# Estimates from a network trained on simulations for real and hypothetical materials (not simulated directly)

With ML-r2SCAN, we obtain for Ca2Sc3Zn5Pd5Au4 (P-4m2) a position of the lowest plasmon resonance of 11.3 eV.
Calculations on Ca2Au5Zn5 (Pmmm) with ML-r2SCAN yield a position of the lowest plasmon resonance of 9.6 eV.
Calculations on Ta3Ti3CoRe3Rh3Au3 (P4mm) with ML-r2SCAN yield a position of the lowest plasmon resonance of 12.9 eV.
With ML-r2SCAN, we obtain for Zr3GaPt2Ir2Al (Amm2) a position of the lowest plasmon resonance of 15.8 eV.
Calculations on Zr12CuRh3 (P4/mmm) with ML-r2SCAN yield a position of the lowest plasmon resonance of 14.2 eV.
Calculations on Sr2Au3In4Sn (P-4m2) with ML-r2SCAN yield a position of the lowest plasmon resonance of 11.1 eV.
With ML-r2SCAN, we obtain for Rh2AuAl8 (P-1) a position of the lowest plasmon resonance of 17.6 eV.
With ML-r2SCAN, we obtain for VTaRuGe (Cc) a position of the lowest plasmon resonance of 21.2 eV.
Calculations on MgScZr2N4 (Imma) with ML-r2SCAN yield a position of the lowest plasmon resonance of 1.9 eV.
With ML-r2SCAN, we obtain for Sr4AgPdRhAu (P3m1) a position of the lowest plasmon resonance of 6.9 eV.
Calculations on Hf2ScMo3N2 (P-42_1m) with ML-r2SCAN yield a position of the lowest plasmon resonance of 15.8 eV.
With ML-r2SCAN, we obtain for Zr2Ti5AlNi4GeMo (P3m1) a position of the lowest plasmon resonance of 17.0 eV.
With ML-r2SCAN, we obtain for LiMn4Ga2CuRu2Pt20 (R32) a position of the lowest plasmon resonance of 21.2 eV.
With ML-r2SCAN, we obtain for Ca14Ni22Hg35Ge (Cmmm) a position of the lowest plasmon resonance of 10.4 eV.
Calculations on Sc3Co4Sn (R-3m) with ML-r2SCAN yield a position of the lowest plasmon resonance of 14.7 eV.
Calculations on Ca3Pt4Ge4 (Immm) with ML-r2SCAN yield a position of the lowest plasmon resonance of 14.3 eV.